{"formula": "Sc4NiCu2Pt", "sg": "R-3m", "xc": "ML-r2SCAN meta-GGA", "spectral reflectance R(λ) at 550 nm [%]": 38.4}
{"formula": "MgTiMoMn", "sg": "F-43m", "xc": "ML-r2SCAN meta-GGA", "spectral reflectance R(λ) at 550 nm [%]": 54.6}
{"formula": "TiZr", "sg": "Cmmm", "xc": "ML-r2SCAN meta-GGA", "spectral reflectance R(λ) at 550 nm [%]": 60.2}
{"formula": "Zr6GeTe2", "sg": "P-62m", "xc": "ML-r2SCAN meta-GGA", "spectral reflectance R(λ) at 550 nm [%]": 57.6}
{"formula": "BiPd6P4", "sg": "P-6m2", "xc": "ML-r2SCAN meta-GGA", "spectral reflectance R(λ) at 550 nm [%]": 50.7}
{"formula": "Mn6Al3GaFeCo5", "sg": "P1", "xc": "ML-r2SCAN meta-GGA", "spectral reflectance R(λ) at 550 nm [%]": 51.9}
{"formula": "PdAs", "sg": "Pnma", "xc": "ML-r2SCAN meta-GGA", "spectral reflectance R(λ) at 550 nm [%]": 62.6}
{"formula": "Ag3Ga", "sg": "I4/mmm", "xc": "ML-r2SCAN meta-GGA", "spectral reflectance R(λ) at 550 nm [%]": 77.7}
{"formula": "Fe6NiAg24Pd", "sg": "P-6m2", "xc": "ML-r2SCAN meta-GGA", "spectral reflectance R(λ) at 550 nm [%]": 70.0}
{"formula": "Ag4In5Ga", "sg": "P4/mmm", "xc": "ML-r2SCAN meta-GGA", "spectral reflectance R(λ) at 550 nm [%]": 83.6}
{"formula": "Ca4Zn2Pd5Au5", "sg": "Pmm2", "xc": "ML-r2SCAN meta-GGA", "spectral reflectance R(λ) at 550 nm [%]": 55.2}
{"formula": "Sc12Mn2In9Au", "sg": "P-6m2", "xc": "ML-r2SCAN meta-GGA", "spectral reflectance R(λ) at 550 nm [%]": 48.6}
{"formula": "TiTaSe4", "sg": "P2/m", "xc": "ML-r2SCAN meta-GGA", "spectral reflectance R(λ) at 550 nm [%]": 32.3}
{"formula": "Y3Pd8Au", "sg": "R3m", "xc": "ML-r2SCAN meta-GGA", "spectral reflectance R(λ) at 550 nm [%]": 56.7}
{"formula": "ZrOsP", "sg": "P-62m", "xc": "ML-r2SCAN meta-GGA", "spectral reflectance R(λ) at 550 nm [%]": 49.7}
{"formula": "BeZnIn2Ga10", "sg": "P4/mmm", "xc": "ML-r2SCAN meta-GGA", "spectral reflectance R(λ) at 550 nm [%]": 86.6}
{"formula": "V4SiC2As", "sg": "P-6m2", "xc": "ML-r2SCAN meta-GGA", "spectral reflectance R(λ) at 550 nm [%]": 51.9}
{"formula": "La4BiP2Se", "sg": "P2/m", "xc": "ML-r2SCAN+rVV10", "spectral reflectance R(λ) at 550 nm [%]": 30.8}
{"formula": "LiCu2Se2", "sg": "P-4m2", "xc": "ML-r2SCAN meta-GGA", "spectral reflectance R(λ) at 550 nm [%]": 8.9}
{"formula": "FeAgBPt", "sg": "P21", "xc": "ML-r2SCAN meta-GGA", "spectral reflectance R(λ) at 550 nm [%]": 53.1}
{"formula": "MgMnPt6", "sg": "P4/mmm", "xc": "ML-r2SCAN meta-GGA", "spectral reflectance R(λ) at 550 nm [%]": 63.0}
{"formula": "Mg3Ag6Ge4Sb2", "sg": "P31m", "xc": "ML-r2SCAN meta-GGA", "spectral reflectance R(λ) at 550 nm [%]": 51.7}
{"formula": "NiSe", "sg": "C2/m", "xc": "ML-r2SCAN+rVV10", "spectral reflectance R(λ) at 550 nm [%]": 57.1}
{"formula": "CaNiPtSi2", "sg": "I-4m2", "xc": "ML-r2SCAN meta-GGA", "spectral reflectance R(λ) at 550 nm [%]": 43.1}
{"formula": "Hf4GeC2P", "sg": "P-6m2", "xc": "ML-r2SCAN meta-GGA", "spectral reflectance R(λ) at 550 nm [%]": 49.5}
{"formula": "ScSnSi", "sg": "Cmcm", "xc": "ML-r2SCAN meta-GGA", "spectral reflectance R(λ) at 550 nm [%]": 54.7}
{"formula": "Ca2Zn4AlSi3", "sg": "P-4m2", "xc": "ML-r2SCAN meta-GGA", "spectral reflectance R(λ) at 550 nm [%]": 49.0}
{"formula": "Zr2NiC", "sg": "Cmcm", "xc": "ML-r2SCAN meta-GGA", "spectral reflectance R(λ) at 550 nm [%]": 50.4}
{"formula": "Ca2Nd2B9Rh6", "sg": "P6422", "xc": "ML-r2SCAN meta-GGA", "spectral reflectance R(λ) at 550 nm [%]": 48.3}
{"formula": "Cr2Ru5P", "sg": "Pbam", "xc": "ML-r2SCAN meta-GGA", "spectral reflectance R(λ) at 550 nm [%]": 63.0}
{"formula": "Yb4Mg4Fe3H22", "sg": "P-43m", "xc": "ML-r2SCAN meta-GGA", "spectral reflectance R(λ) at 550 nm [%]": 16.6}
{"formula": "Ca2RhAl3", "sg": "P63/mmc", "xc": "ML-r2SCAN meta-GGA", "spectral reflectance R(λ) at 550 nm [%]": 54.0}